Machine-learning estimates, not calculations

At the surrogate HSE06 level, a pair made of N in an interstitial position and a Si-site vacancy (Nᵢ–V_Si) in alpha-quartz silicon dioxide shows a binding energy Eb for (V_Si–Nᵢ)³⁻ from V_Si²⁻ + Nᵢ⁻ (positive = bound) of 2.37 eV.

According to ML-HSE06, a pair made of a substitutional O impurity at the S site and a substitutional Ca impurity at the W site (O_S–Ca_W) in tungstenite (tungsten disulphide) (P6₃/mmc) has a binding energy Eb for (Ca_W–O_S)²⁻ from Ca_W²⁻ + O_S⁰ (positive = bound) of 0.8 eV.

According to ML-HSE06, a pair made of Co in an interstitial position and substitutional As (Coᵢ–As_Si) in Si (elemental silicon) has a binding energy Eb for EF at midgap (positive = bound) of -0.51 eV.

According to ML-predicted HSE06, a pair made of a substitutional Sr impurity at the Sc site and a substitutional Mg impurity at the Sc site (Sr_Sc–Mg_Sc) in cubic scandium(III) oxide has a binding energy Eb for (Mg_Sc–Sr_Sc)²⁻ from Mg_Sc⁻ + Sr_Sc⁻ (positive = bound) of -0.09 eV.

According to ML-predicted HSE06, a pair made of Na in an interstitial position and K in an interstitial position (Naᵢ–Kᵢ) in AlN (aluminium nitride) has a binding energy Eb for (Kᵢ–Naᵢ)²⁺ from Kᵢ⁺ + Naᵢ⁺ (positive = bound) of -0.32 eV.

At the ML-HSE06 level, interstitial Cu next to interstitial N in alpha-SnO (P4/nmm) shows a binding energy Eb for (Cuᵢ–Nᵢ)²⁺ from Cuᵢ⁺ + Nᵢ⁺ (positive = bound) of 0.14 eV.

At the ML-HSE06 level, a pair made of Cr in an interstitial position and a substitutional Be impurity at the Al site (Crᵢ–Be_Al) in corundum (aluminium oxide) shows a binding energy Eb for (Be_Al–Crᵢ)²⁻ from Be_Al⁻ + Crᵢ⁻ (positive = bound) of 0.11 eV.

At the surrogate HSE06 level, a pair made of C in an interstitial position and a substitutional Hf impurity at the Ga site (Cᵢ–Hf_Ga) in GaAs (gallium(III) arsenide) shows a binding energy Eb for EF at the VBM (positive = bound) of 0.12 eV.

According to ML-estimated HSE06, a pair made of an O-site vacancy and a substitutional Na impurity at the Hf site (V_O–Na_Hf) in monoclinic hafnium dioxide (P2₁/c) has a binding energy Eb for neutral defects (positive = bound) of 6.95 eV.

At the surrogate HSE06 level, a pair made of a substitutional In impurity at the Al site and a substitutional Br impurity at the O site (In_Al–Br_O) in rhombohedral lanthanum aluminum oxide shows a binding energy Eb for EF at midgap (positive = bound) of 0.13 eV.

According to ML-estimated HSE06, a pair made of a native C interstitial and substitutional Ti (Cᵢ–Ti_C) in diamond (carbon) has a binding energy Eb for (Ti_C–Cᵢ)⁺ from Ti_C⁰ + Cᵢ⁺ (positive = bound) of 2.61 eV.

According to ML-estimated HSE06, a pair made of a substitutional Si impurity at the Ga site and a substitutional Nb impurity at the Ga site (Si_Ga–Nb_Ga) in beta-gallia has a binding energy Eb for neutral defects (positive = bound) of 0.01 eV.

According to ML-estimated HSE06, interstitial Fe next to interstitial Na in BN (F-43m) has a binding energy Eb for (Feᵢ–Naᵢ)²⁺ from Feᵢ⁺ + Naᵢ⁺ (positive = bound) of -0.44 eV.

At the surrogate HSE06 level, C on Mo's site next to Sn on Mo's site in 2H-MoS2 (P63/mmc) shows a binding energy Eb for neutral defects (positive = bound) of 0.57 eV.

According to ML-predicted HSE06, a pair made of a substitutional Sn impurity at the Zn site and a substitutional Ga impurity at the Zn site (Sn_Zn–Ga_Zn) in ZnO (zinc(II) oxide) has a binding energy Eb for EF at midgap (positive = bound) of -0.85 eV.

According to surrogate HSE06, a pair made of a substitutional Zn impurity at the Mg site and a substitutional Ga impurity at the Mg site (Zn_Mg–Ga_Mg) in MgO (magnesia) has a binding energy Eb for neutral defects (positive = bound) of 0.2 eV.